Estimates for ideal, clean interfaces

TaAs₂(201̄)/SrCaSi(100) was studied in estimated r²SCAN+rVV10 (remark: this method failed a lab check: work of separation), where its ideal work of separation (W_sep) equals 1.4 J/m^2. Within estimated r²SCAN+rVV10, Zr₅Al₃C(0001)/SrZn₂P₂(0001) (remark: this method failed a lab check: work of separation) is found to have an ideal work of separation (W_sep) of 2.1 J/m^2. P4/mmm PdHg(101) on Pnnm Pd2B(101) was studied in estimated r²SCAN+rVV10, where its ideal work of separation (W_sep) equals 2.5 J/m^2. Within estimated r²SCAN+rVV10, Ac(110)/FeAs₂(010) (remark: this method failed a lab check: work of separation) is found to have an ideal work of separation (W_sep) of 2.1 J/m^2. Hf₃AlN(001)/Cu₂GeTe₃(121) was studied in estimated r²SCAN+rVV10, where its ideal work of separation (W_sep) equals 2.3 J/m^2. BaTe₃(100)/BeO(101̄0) was studied in estimated r²SCAN+rVV10, where its ideal work of separation (W_sep) equals 0.4 J/m^2. Within estimated r²SCAN+rVV10, NdSe(100)/YGe(001) is found to have an ideal work of separation (W_sep) of 1.1 J/m^2. Within estimated r²SCAN+rVV10, Pt₂Te₃(0001)/SiC(111)A [F4̄3m] (remark: this method failed a lab check: work of separation) is found to have an ideal work of separation (W_sep) of 0.9 J/m^2.